Surrogate-model predictions

compound, symmetry, system, theory, remark, result
zinc-blende ZnS, -, P on the S site beside Al at a Zn site, ML-HSE06, shallow levels aren't counted, ε(+1/0) referenced to the valence band edge 0.12 eV
La2O3, P-3m1, "Ta atom at an interstitial site, q = +3, hexagonal", surrogate HSE06, -, migration energy 1.68 eV
fluorite CeO2, -, Ge occupying one Ce site and C at an interstitial site side by side, ML-HSE06, shallow levels aren't counted, ε(0/-2) referenced to the valence band edge 3.13 eV
zinc-blende InP, -, F on P's site next to N on P's site, ML-predicted HSE06, -, binding energy (Fermi level at the valence band's top) 0.23 eV
"In0.5Ga0.5As, with In and Ga in alternate (001) planes (the real alloy is mostly random)", -, one Ca atom in place of a host Ga atom as a nearest neighbour of Li substituting for Ga, ML-estimated HSE06, -, binding energy with pair and constituents neutral 0.35 eV
monoclinic HfO2, P21/c, K-on-Hf substitution with the Ba_Hf substitutional defect as its nearest neighbour, ML-HSE06, -, pair binding energy for a Fermi level at the conduction band's bottom -0.42 eV
hexagonal GaN, -, W replacing a Ga atom beside Ta in place of one Ga atom, ML-estimated HSE06, shallow levels aren't counted, transition level above valence band (+5/+4) 0.47 eV
zinc-blende CdTe, -, substitutional Nb on the Cd sublattice next to interstitial Cl, ML-predicted HSE06, -, binding energy (positive if they attract) (Nb_Cd(+1) + Cl_i(+1) → Nb_Cd–Cl_i(+2)) 0.04 eV
ZrSiO4, I41/amd, first-neighbour pair formed by the Fe_i defect and Cl occupying one O site, surrogate HSE06, -, binding energy of the neutral pair 0.67 eV
HfZrO4, Pc, "P on the Hf sublattice paired with Fe occupying one Zr site at nearest-neighbour distance, an ordered alloy", estimated HSE06, -, pair binding energy at total charge +1 0.33 eV
TiN, -, "I on the N site paired with a N vacancy, rock-salt", ML-r2SCAN, -, migration energy 4.1 eV
rhombohedral LaAlO3, -, diffusing Cr interstitials in the +2 charge state, surrogate r2SCAN, -, activation energy for migration 1.73 eV
wurtzite ZnO, -, nearest-neighbour pair of interstitial Co and one Sc atom in place of a host Zn atom, ML-HSE06, -, reaction energy gain for Sc_Zn(+1) + Co_i(+2) → Sc_Zn–Co_i(+3) -1.09 eV
β-Si3N4, -, nearest-neighbor pair of a Sr atom occupying a Si site and Cd at a Si site, surrogate HSE06, shallow levels aren't counted, -3/-4 level relative to the VBM 3.37 eV
germanium, -, substitutional Ga on the Ge site and Mn at an interstitial site side by side, ML-estimated HSE06, -, defect-pair binding energy for Ga_Ge(-1) + Mn_i(+2) → Ga_Ge–Mn_i(+1) 0.83 eV
rock-salt MgO, -, "complex of a Cd_Mg substitution and an extra, interstitial fluorine atom", surrogate HSE06, shallow levels aren't counted, 0/-1 ionization level above the VBM 1.47 eV
zinc-blende BAs, -, Ti_i carrying total charge +2, ML-estimated r2SCAN, -, kinetic barrier to long-range diffusion 1.78 eV
AlN, P63mc, "Li_Al with a neighbouring V_Al carrying total charge -5, wurtzite", ML-r2SCAN, -, migration barrier 2.17 eV
monoclinic ZrO2, -, Ge replacing a Zr atom beside Fe substituting for Zr, surrogate HSE06, -, "complex binding energy, Fe_Zr(+1) + Ge_Zr(+1) → Fe_Zr–Ge_Zr(+2) 0.07 eV"
α-Al2O3, -, Ge on Al's site next to In on Al's site, ML-estimated HSE06, -, binding energy (positive if they attract) (Fermi level at mid-gap) 0.06 eV
Co, P63/mmc, "Co-site Y with an adjacent Co vacancy, hcp", estimated r2SCAN, -, migration barrier 1.23 eV
GaP, F-43m, "interstitial S atoms with charge +2, zinc-blende", surrogate r2SCAN, -, long-range migration barrier 1.33 eV
β-Ga2O3, C2/m, 1NN complex of Zn substituting for Ga with Ge on the Ga sublattice, ML-HSE06, -, fixed-charge binding energy for Ge_Ga(+1) + Zn_Ga(0) → Ge_Ga–Zn_Ga(+1) 0.15 eV
fluorite CaF2, -, Cd on Ca's site next to Si on Ca's site, ML-predicted HSE06, -, binding energy (positive if they attract) (Cd_Ca(-2) + Si_Ca(-2) → Cd_Ca–Si_Ca(-4)) 0.14 eV